Within ML-r²SCAN, lithium selenide in Fm-3m is found to have an absolute infrared intensity of the most intense band of 842 km/mol.
Within ML-r²SCAN, CaCuPbF6 in P43212 is found to have an absolute infrared intensity of the most intense band of 491 km/mol.
Zn2MnMoO6 in P1 was studied in ML-r2SCAN+U and HSE06, where its absolute infrared intensity of the most intense band equals 1599 km/mol.
Within ML-r2SCAN+rVV10 and r2SCAN, Ba₂ZnBiP in P2₁/m is found to have an absolute infrared intensity of the most intense band of 608 km/mol.
Within ML-r²SCAN, BaGaH5 in Pnma is found to have an absolute infrared intensity of the most intense band of 1759 km/mol.
Within ML-r²SCAN, Na₂Se₂O₃ in P2₁/c is found to have an absolute infrared intensity of the most intense band of 527 km/mol.
Bi₂ZrSnS₆ in Cmc2₁ was studied in ML-r2SCAN+rVV10 and r2SCAN, where its absolute infrared intensity of the most intense band equals 1543 km/mol.
bismuth indate in Pm was studied in ML-r2SCAN+U and HSE06, where its absolute infrared intensity of the most intense band equals 781 km/mol.
K2MnSnO4 in Fddd was studied in ML-r2SCAN+rVV10 and PBEsol+U, where its absolute infrared intensity of the most intense band equals 762 km/mol.
Within ML-r2SCAN+U and HSE06, FeV(SbO4)2F2 in Cm is found to have an absolute infrared intensity of the most intense band of 3274 km/mol.
Within ML-r2SCAN+U and HSE06, TlCdMoF₇ in Cmcm is found to have an absolute infrared intensity of the most intense band of 693 km/mol.
Within ML-r2SCAN+rVV10 and r2SCAN, K4ZnP2 in R-3m is found to have an absolute infrared intensity of the most intense band of 595 km/mol.